Machine-learning estimates, not calculations

{"compound": "4H-SiC", "system": "B on C's site next to interstitial Cu", "method": "ML-estimated HSE06", "Fermi-level-dependent binding energy at the valence band's top [eV]": 0.76}
{"compound": "rhombohedral LaAlO3", "system": "interstitial Na beside a F atom occupying an O site", "method": "estimated HSE06", "remark": "shallow levels aren't counted", "thermodynamic charge transition level (+2/0) from the valence band [eV]": 5.31}
{"compound": "hexagonal La2O3", "system": "Be on La's site next to interstitial Li", "method": "surrogate HSE06", "complex binding energy with E_F at mid-gap [eV]": 0.86}
{"compound": "diamond", "system": "aluminum replacing a carbon atom next to a copper atom at an interstitial site", "method": "estimated HSE06", "remark": "shallow levels aren't counted", "thermodynamic charge transition level (-1/-2) from the valence band [eV]": 5.09}
{"compound": "wurtzite GaN", "system": "nearest-neighbor pair of a Li_i interstitial and a Ba atom occupying a Ga site", "method": "ML-predicted HSE06", "binding energy for Ba_Ga(0) + Li_i(+1) → Ba_Ga–Li_i(+1) [eV]": 0.47}
{"compound": "α-Al2O3", "space_group": "R-3c", "system": "vacancy left by a missing O atom adjacent to Sc on the Al sublattice", "method": "ML-estimated HSE06", "association energy for Sc_Al(0) + v_O(+1) → Sc_Al–v_O(+1) [eV]": 0.53}
{"compound": "rutile SnO2", "system": "N on O's site next to interstitial H", "method": "ML-HSE06", "energy lowering upon pairing, N_O(0) + H_i(+1) → N_O–H_i(+1) [eV]": 0.11}
{"compound": "sphalerite ZnSe", "system": "first-neighbour pair formed by an empty Zn lattice site and Cu at an interstitial site", "method": "surrogate HSE06", "remark": "shallow levels aren't counted", "+1/-1 thermodynamic level (from VBM) [eV]": 0.27}
{"compound": "wurtzite AlN", "space_group": "P63mc", "system": "Zr substituting for Al immediately neighbouring C at a site normally held by Al", "method": "surrogate HSE06", "complex binding energy for total charge +1 [eV]": 1}
{"compound": "zinc-blende GaP", "space_group": "F-43m", "system": "Li on Ga's site next to interstitial Li", "method": "surrogate HSE06", "binding energy (positive if they attract) (Li_Ga(-2) + Li_i(+1) → Li_Ga–Li_i(-1)) [eV]": 1.19}
{"compound": "NiSi2", "system": "Ag_Ni + V_Ni complex, fluorite-type", "method": "ML-estimated r2SCAN", "migration barrier [eV]": 3.46}
{"compound": "ferroelectric orthorhombic HfO2", "system": "substitutional B on the Hf site next to Mg at a site normally held by Hf", "method": "ML-HSE06", "E_B (neutral) [eV]": 1.63}